{"formula": "bilayer FeSeTe3", "xc": "ML-r2SCAN+rVV10", "remark": "this method failed a lab check", "separation energy per unit area [J/m2]": 0.359}
{"formula": "Al2 Co3", "sg": "#166", "case": "(01-12) facet", "xc": "ML-r2SCAN", "work function φ [eV]": 4.48}
{"formula": "HfSn on α-Ga2O3(0001)", "xc": "ML-r2SCAN with HSE06 band edges", "remark": "this method failed a lab check", "electron injection barrier [eV]": 0.15}
{"formula": "B1 Lu1 O3", "sg": "#167", "case": "antisite B on the Lu sublattice", "xc": "ML-HSE06", "remark": "further charges may be stable", "(0/+) level relative to the valence band maximum [eV]": 0.93}